Rough figures, taken from calculations and perturbed at random

{"compound": "rutile GeO2", "system": "As atom occupying a Ge site next to Sb on the Ge site", "method": "approximate HSE06", "binding energy (positive if they attract) (As_Ge(-1) + Sb_Ge(+1) → As_Ge–Sb_Ge(0)) [eV]": 0.15}
{"compound": "monoclinic HfO2", "space_group": "P21/c", "system": "vacancy on the O sublattice immediately neighbouring one S atom in place of a host O atom", "method": "approximate HSE06", "remark": "a level of S_O–v_O may be missing", "binding energy of the pair in charge state +1 [eV]": 0.74}
{"compound": "4H-SiC", "system": "Sc_Si-Si_C pair", "method": "approximate HSE06", "binding energy (positive if they attract) (Sc_Si(0) + Si_C(0) → Sc_Si–Si_C(0)) [eV]": 0.99}
{"compound": "α-Al2O3", "system": "Hf_Al-Y_Al complex", "method": "approximate HSE06", "binding energy (positive if they attract) (between neutral defects) [eV]": 0.72}
{"compound": "monoclinic ZrO2", "system": "nearest-neighbour pair of Cl at a site normally held by O and substitutional Y on the Zr site", "method": "approximate HSE06", "remark": "the host may rearrange around Cl_O(+3); the host may rearrange around Y_Zr(+1)", "stabilization energy of the pair in Cl_O(+3) + Y_Zr(+1) → Cl_O–Y_Zr(+4) [eV]": 0.91}
{"compound": "silicon", "system": "Zn occupying one Si site with the C-on-Si substitution as its nearest neighbour", "method": "approximate HSE06", "fixed-charge binding energy (q = -1) [eV]": 0.81}
{"compound": "crystalline InGaZnO4, with Ga and Zn ordered in rows", "system": "V_Zn-V_Zn pair", "method": "approximate HSE06", "remark": "v_Zn–v_Zn(0) can rearrange into a lower defect; v_Zn–v_Zn can rearrange into a lower defect; the host may rearrange around v_Zn(+1); a lower state of v_Zn(+1) may be missing", "binding energy with the Fermi level at the valence band's top [eV]": -0.19}
{"compound": "bixbyite In2O3", "system": "F interstitial as a nearest neighbour of Zn occupying one In site", "method": "approximate HSE06", "remark": "Zn_In–F_i(0) can rearrange into a lower defect; the host may rearrange around Zn_In–F_i(0); Zn_In–F_i can rearrange into a lower defect; F_i can rearrange into a lower defect", "binding energy with pair and constituents neutral [eV]": 0.52}
{"compound": "wurtzite AlN", "system": "substitutional Ga on the Al site in the first coordination shell of Zr occupying one Al site", "method": "approximate HSE06", "binding energy of the neutral pair [eV]": -0.27}
{"compound": "bixbyite Sc2O3", "system": "nearest-neighbor pair of an extra, interstitial H atom and Si in place of one Sc atom", "method": "approximate HSE06", "binding energy (positive if they attract) (Si_Sc(+1) + H_i(+1) → Si_Sc–H_i(+2)) [eV]": 0.16}
{"compound": "wurtzite ZnO", "system": "Sn substituting for Zn directly beside the V_O defect", "method": "approximate HSE06", "binding energy at E_F = mid-gap [eV]": 0.29}
{"compound": "hexagonal GaN", "system": "Be-on-Ga substitution directly beside the Ca_Ga substitutional defect", "method": "approximate HSE06", "binding energy (positive if they attract) (Be_Ga(-1) + Ca_Ga(0) → Be_Ga–Ca_Ga(-1)) [eV]": 0.77}
{"compound": "germanium", "system": "1NN complex of one Li atom in an interstitial position with Si on the Ge sublattice", "method": "approximate HSE06", "neutral binding energy [eV]": 0.21}
{"compound": "cuprite (Cu2O)", "system": "substitutional Na on the Cu sublattice next to Zn on the Cu site", "method": "approximate HSE06", "binding energy (positive if they attract) (Na_Cu(0) + Zn_Cu(-1) → Na_Cu–Zn_Cu(-1)) [eV]": 0.46}
{"compound": "Hf0.5Zr0.5O2 in hafnia's polar orthorhombic form, with Hf and Zr in alternate (001) planes", "system": "first-neighbour pair formed by a single Hf vacancy and Ta substituting for Hf", "method": "approximate HSE06", "remark": "Ta_Hf–v_Hf(-4) may not be converged; v_Hf can rearrange into a lower defect", "pair binding energy (Ta_Hf(0) + v_Hf(-4) → Ta_Hf–v_Hf(-4)) [eV]": 0.39}
{"compound": "rock-salt MgO", "system": "Na_Mg-V_O pair", "method": "approximate HSE06", "binding energy of the pair in charge state 0 [eV]": 1.18}
{"compound": "C", "space_group": "Fd-3m", "system": "O replacing a C atom paired with a P atom occupying a C site", "method": "approximate HSE06", "binding energy for E_F pinned at the valence band's top [eV]": -0.59}
{"compound": "zinc-blende InP", "system": "S_P-V_In pair", "method": "approximate HSE06", "remark": "S_P–v_In can rearrange into a lower defect; v_In can rearrange into a lower defect", "binding energy when E_F lies at mid-gap [eV]": 1.41}
{"compound": "β-Ga2O3", "system": "Zn-on-Ga substitution immediately neighbouring F at a site normally held by O", "method": "approximate HSE06", "neutral-state association energy [eV]": 4.04}
{"compound": "rutile SnO2", "system": "vacant oxygen site next to a V_O vacancy", "method": "approximate HSE06", "pair binding energy at total charge +2 [eV]": 2.01}